Estimates from a network trained on simulations for real and hypothetical materials:

Within ML-r²SCAN+rVV10, Ir(001) on Ga-terminated Ti₂GaC(0001) (211 MAX type) (remark: this method failed a lab check) is found to have an ideal work of separation of 5.1 J m-2.